Estimated by a model fitted to DFT

{"compound": "baddeleyite-type HfO2", "system": "S–Na complex (SO–NaHf)", "method": "surrogate HSE06", "binding energy E_b for neutral defects (positive if bound) [eV]": 4.44}
{"compound": "β-Si3N4", "system": "Fe–Sn complex (Fe_{i}–Sn_{Si})", "method": "ML-estimated HSE06", "binding energy E_b for Sn_{Si} (q = 0) + Fe_{i} (q = +1) -> (Sn_{Si}-Fe_{i}) (q = +1) (positive if bound) [eV]": 0.22}
{"compound": "zinc-blende ZnS", "system": "V_{Zn}-mediated Nb_{Zn} diffusion, q=0", "method": "ML-estimated r2SCAN", "migration barrier [eV]": 1.64}
{"compound": "ZrO2", "space_group": "P42/nmc", "system": "In migration by the interstitial mechanism, tetragonal, charge +1", "method": "ML-predicted r2SCAN", "migration barrier [eV]": 1.39}
{"compound": "3C-SiC", "system": "K–S complex (K_{i}–S_{C})", "method": "ML-estimated HSE06", "binding energy E_b for S_{C} (q = +2) + K_{i} (q = +1) + 2 e⁻ -> (S_{C}-K_{i}) (q = +1) (positive if bound) [eV]": -0.42}
{"compound": "B4 zinc oxide", "system": "defect pair of a potassium-for-zinc substitution and interstitial potassium", "method": "ML-HSE06", "binding energy E_b for E_F = E_v + E_g/2 (positive if bound) [eV]": 0.71}
{"compound": "bixbyite In2O3", "system": "Co–N complex (Co_{i}–N_{O})", "method": "surrogate HSE06", "remark": "shallow levels aren't counted", "(2+/4+) thermodynamic transition level above the valence band edge [eV]": 0.63}
{"compound": "hexagonal GaN", "system": "O–Mo complex (ON–MoGa)", "method": "estimated HSE06", "binding energy E_b for neutral defects (positive if bound) [eV]": 0.55}